crystal  space group  system  method  migration barrier [eV]
ordered K1.5Li0.5CeS3  C2/m  interstitial Li (Li(i)) diffusion, ion charge: 1, path: the easiest  ML-r2SCAN on a learned potential's paths  0.5
barium cadmium tantalum oxide (Ba3CdTa2O9)  P-3m1  O vacancy hopping, path: the easiest  ML-r2SCAN+rVV10 on a learned potential's paths  0.8
TiAl3  I4/mmm  Al migration by the interstitial mechanism, path: the easiest  ML-r2SCAN on a learned potential's paths  0.7
Ca5(PO4)3F  P-1  Ca vacancy hopping, ion charge: 2, path: the easiest  ML-HSE06 on a learned potential's paths  1.4
C9H8N2O2S  P21  N migration by the vacancy mechanism, charge: 2, path: the easiest  ML-HSE06 on a learned potential's paths  1.1
strontium lead oxide (SrPb2O3)  Pnma  O vacancy hopping, ion charge: -2, path: the easiest  ML-HSE06 on a learned potential's paths  0.6
Ba2PdH4  I4/mmm  Pd migration by the interstitial mechanism, path: the easiest  ML-r2SCAN+rVV10 on a learned potential's paths  0.6
Ti12Cu21Ir4Pt intermetallic  I4/mmm  Cu vacancy hopping, path: the easiest  ML-r2SCAN on a learned potential's paths  0.7
Pt2IrZn4 intermetallic  I4/mmm  interstitial Zn (Zn(i)) diffusion, path: the easiest  ML-r2SCAN on a learned potential's paths  0.7
Ti2Cr4Si5  Ibam  Si migration by the vacancy mechanism, path: the easiest  ML-r2SCAN on a learned potential's paths  0.9
TiGeO4  I41/a  interstitial Ti (Ti(i)) diffusion, ion charge: 4, path: the easiest  ML-r2SCAN on a learned potential's paths  2.2
thallium zinc tin sulfide (Tl2ZnSnS4)  I-42m  Tl vacancy hopping, ion charge: 1, path: the easiest  ML-r2SCAN+rVV10 on a learned potential's paths  0.7